Estimates from a network trained on simulations (not first-principles results).

Crystal & Method & Valence offset (film less substrate) [eV] \\
\hline
R-3m Ba2NF(10-14) on F-43m CdSe(110) & ML-r2SCAN+rVV10 with HSE06 band edges & 0.8 \\